To the reader: each result here is what a machine-learned model estimates the named functional would give, not a calculation or measurement. Some random noise has been added.

Within the estimated HSE06 approximation, the E_bind (positive = bound) for neutral pair from neutral constituents for the S-Al pair (S_O–Alᵢ) in corundum (Al₂O₃) takes the value 0.0 eV.
Estimated relaxed work of separation (cost per unit area of detaching the film, with the impurity on the more favourable face) for the interface between In (101) and Al-ended 211 MAX-type Ti2AlN (0001) containing N at a coverage of 3/4 ML (remark: not checked against measurements) (estimated r2SCAN): 0.60 J/m2.
Evaluating the pair binding energy for neutral defects (positive means attraction) for the Li-Nb pair (Li_i–Nb_i) in ferroelectric orthorhombic hafnium(IV) oxide with estimated HSE06 gives about 0.0 eV.
Estimated best-site segregation energy for the B-on-Si substitution located at the SiGe (110)/Mg (hcp) boundary (remark: an idealized interface) (estimated r2SCAN): -0.55 eV.
Method: estimated r2SCAN; property: segregation energy per dopant atom; structure: the Te_Si substitutional defect in the interfacial region of NbGe2/Si (110) (remark: an idealized interface); value: about -2.36 eV.
For the segregation energy per atom (most stable interface position minus a position inside the semiconductor) of C on the Si sublattice at the boundary between Si (100) and a film of Ti2Ga3 (remark: an idealized interface), estimated r2SCAN yields -1.0 eV.
We report the estimated HSE06 Eb for neutral pair from neutral constituents (energy cost of separating the pair) for the complex formed by substitutional F on the O site and Hf at an interstitial site in beta-Ga2O3 (C2/m, No. 12) as -1.51 eV.
In the case of the (F(As) + P(As)) complex in CuAu-I ordered In0.5Ga0.5As (alloy with ordered site occupancy), the binding energy (positive if they attract) (between neutral defects) from estimated HSE06 is 0.28 eV.
Our estimated r2SCAN estimate of the best-site segregation energy for In substituting for Ge at the interface between YIn3 and Ge (111) (remark: an idealized interface) is -1.0 eV.
